Rough figures, taken from calculations and perturbed at random

At the approximate r2SCAN level, interstitial Pd atoms in the +2 charge state in rutile GeO2 shows a diffusion barrier (along [0 0 1]) of 1.28 eV. At the approximate r2SCAN level, the 0 state of diffusing Ar interstitials in SnO (space group P4/nmm) (tetragonal) (remark: The lowest form's or the saddle's largest moves, in the smaller cell and then in HSE06, add up to over 0.8 Å, so HSE06's value is less sure) shows a migration barrier (within the (0 0 1) plane) of 0.02 eV. According to approximate r2SCAN, Re substituting Nb and migrating via a Nb vacancy in bcc Nb has an energy barrier for diffusion (excluding formation) (in all three dimensions) of 1.81 eV. According to approximate HSE06, Ga_int carrying total charge +3 in CaF2 (space group Fm-3m) (fluorite-type) (remark: r2SCAN's barrier changed by -0.60 eV from the smaller supercell to the larger, so it may not be converged in the cell's size) has a rate-limiting migration barrier (in all three dimensions) of 1.85 eV.